Estimated by a model fitted to DFT

ML-predicted r²SCAN+rVV10 predicts that orthorhombic Pb3O4(100) with a tetragonal Sr2ZnN2(001) overlayer has a work of separation of 1 J/m².

ML-predicted r²SCAN+rVV10 predicts that orthorhombic BaSiO3(001) with a cubic TiW(100) [bcc (100)] overlayer (remark: this method failed a lab check: work of separation) has a work of separation of 1.3 J/m².

ML-predicted r²SCAN+rVV10 gives P-3m1 La2O3(01-11) on I41/amd TbPO4(100) a work of separation of 1.1 J/m².

ML-predicted r²SCAN+rVV10 gives cubic Co2FeAl(111) with a monoclinic Ni3Sn4(20-1) overlayer a work of separation of 3.5 J/m².

ML-predicted r²SCAN+rVV10 gives Pm-3m Ti3AlN(100) on C2/m Ni3Sn4(001) a work of separation of 3.1 J/m².

ML-predicted r²SCAN+rVV10 gives tetragonal Ca4Sb2O(001) with a cubic GaN(110) overlayer a work of separation of 1.7 J/m².

ML-predicted r²SCAN+rVV10 gives cubic YRh2(110) with a hexagonal Cd(0001) overlayer a work of separation of 2.5 J/m².

ML-predicted r²SCAN+rVV10 predicts that rhombohedral RbPrSe2(0001) with a hexagonal AlB2(0001) overlayer (remark: this method failed a lab check: work of separation) has a work of separation of 0.4 J/m².

ML-predicted r²SCAN+rVV10 predicts that F-43m CdTe(110) on P21/m TiS3(10-1) has a work of separation of 0.3 J/m².

ML-predicted r²SCAN+rVV10 gives tetragonal AgGaSe2(103) with a cubic Ag(100) overlayer (remark: this method failed a lab check: work of separation) a work of separation of 1.1 J/m².

ML-predicted r²SCAN+rVV10 predicts that tetragonal CuBSe2(110) with a hexagonal YGa2(0001) overlayer (remark: this method failed a lab check: work of separation) has a work of separation of 1.9 J/m².

ML-predicted r²SCAN+rVV10 gives cubic CoSi2(110) with a cubic Ti3InN(110) overlayer a work of separation of 4.1 J/m².

ML-predicted r²SCAN+rVV10 predicts that cubic ZrW2(110) with a cubic VTc(110) overlayer has a work of separation of 5.2 J/m².

ML-predicted r²SCAN+rVV10 predicts that R-3m HgIn(10-14) on Pbcn W2C(101) has a work of separation of 2.8 J/m².

ML-predicted r²SCAN+rVV10 gives P-3m1 Ag2BaS2(10-11) on Fm-3m CsF(100) a work of separation of 0.5 J/m².

ML-predicted r²SCAN+rVV10 predicts that rhombohedral Bi2Se3(0001) with a hexagonal Ti3Al(0001) overlayer (remark: this method failed a lab check: work of separation) has a work of separation of 2.2 J/m².